# ML estimates for real and hypothetical materials (not calculations)

Q: What does ML-r2SCAN with HSE06 band edges give for the interface between Mo2N and AlAs(001) (remark: this method failed a lab check)?
A: The electron barrier is 0.96 eV.

Task: estimate the ML-GW (G0W0@r2SCAN) result for monoclinic Li3O4Ru [#13].
Answer: predicted band gap 2.74 eV

Task: estimate the ML-r2SCAN result for tetragonal Ca2GaHf2Sb [#107].
Answer: bulk modulus 57 GPa

Q: What does ML-HSE06 give for Sr2GaB7Se14 [P21]?
A: The predicted band gap is 2.87 eV.

Task: estimate the ML-HSE06 result for monoclinic Gd4O14Sn3Ti [#14].
Answer: electronic permittivity 4.22

Q: What does ML-HSE06 give for a Ba_Cs center in rhombohedral CsCuK4Sb2 [#166] (remark: further charges may be stable)?
A: The transition level above valence band (+1/0) is 1.57 eV.

Q: What does ML-HSE06 give for trigonal Fr9H18Rh2Ru [#156]?
A: The predicted band gap is 2.08 eV.

Q: What does ML-r2SCAN give for Sc3HfH8 [R-3m]?
A: The bulk modulus is 110 GPa.

Q: What does ML-r2SCAN give for the Os–N exchange defect in rhombohedral NOs3Ti4 [#166] (charge: 0)?
A: The energy to exchange two nearby atoms is 3.24 eV.

Q: What does ML-r2SCAN give for tetragonal C3MgPbTaV4 [#121]?
A: The formation energy is -0.36 eV/atom.

Task: estimate the ML-r2SCAN result for a hexagonal Zn(20-21) slab [#194].
Answer: surface energy 0.71 J/m2

Q: What does ML-r2SCAN+rVV10 give for orthorhombic Cs2Na6RbSb3 [#71] (absolute temperature 300 K)?
A: The isotopically pure lattice thermal conductivity is 0.61 W/(m K).

Task: estimate the ML-r2SCAN result for orthorhombic C6K3N6Rh [#60].
Answer: hole mass 10.6 m_e

Task: estimate the ML-r2SCAN+rVV10 with HSE06 band edges result for the PtTe2/1L-MoS2 junction (remark: this method failed a lab check).
Answer: electron barrier 0.35 eV

Task: estimate the ML-RPBE result for an orthorhombic Fe4Mg9Sm11(0 1 0) slab [#65].
Answer: adsorption energy of H by RPBE -0.65 eV

Q: What does ML-r2SCAN give for Al31B7Co55P7 metallic glass (remark: a learned potential made the glass; the modulus is about 15% above a fully relaxed glass's)?
A: The Young's modulus is 167 GPa.